Rough figures, taken from calculations and perturbed at random

When a pair made of a vanadium substitutional on Si and a Cl substitutional on C in 4H-silicon carbide is calculated with approximate HSE06 (remark: Cl_C–vanadium_Si(+4) may not be converged; at or just beyond a band edge in HSE06), the (4+/3+) charge transition level above the VBM is -0.35 eV. When F on O's site next to N on O's site in α-quartz SiO2 [P3221] is calculated with approximate HSE06 (remark: F_O–N_O(+1) has rearranged away from the named sites; F_O–N_O(0) has rearranged away from the named sites), the (+/0) charge transition level above the VBM is 0.54 eV. We ran approximate HSE06 on a pair made of a Zn substitutional on Al and a Si substitutional on Al in α-alumina [R3̄c, no. 167] and found that its association energy for Fermi energy at mid-gap (energy cost of separating the pair) is 0.82 eV. When a pair made of a Si substitutional on Ga and a Cd substitutional on Ga in wurtzite gallium nitride [P6₃mc, no. 186] is calculated with approximate HSE06, the association energy for (Cd_Ga–Si_Ga)⁺ formed from Cd_Ga⁰ + Si_Ga⁺ (energy cost of separating the pair) is 0.29 eV. When a pair made of a Si antisite on the Hf site and a La substitutional on Hf in zircon-type hafnium silicate is calculated with approximate HSE06 (remark: the host may rearrange around La_Hf–Si_Hf(+1)), the association energy for (La_Hf–Si_Hf)⁺ formed from La_Hf⁰ + Si_Hf⁺ (energy cost of separating the pair) is 1.19 eV. When Na migration by the interstitial mechanism in Si3N4 [P63/m] (β-phase, charge +1) is calculated with approximate r2SCAN, the barrier to migration in the [0 0 1] direction is 0.31 eV. When a vacancy of O next to a vacancy of O in HfO2 [Pca21] is calculated with approximate HSE06, the (2+/+) charge transition level below the CBM is 2.49 eV. When N on O's site next to Y on Zr's site in ZrSiO4 [I41/amd] is calculated with approximate HSE06, the association energy for neutral defects (energy cost of separating the pair) is 1.83 eV.